amorphous magnesium zinc oxide (Mg0.63Zn0.37O) by ML-r²SCAN+rVV10 (remark: a learned potential made the glass) → formation energy per atom -2.32 eV per atom
amorphous Al-Ge-B-O-N (cation ratio Al:Ge:B = 90:6:4, N/(N+O) = 0.44) by ML-r²SCAN+rVV10 (remark: a learned potential made the glass) → formation energy per atom -2.24 eV per atom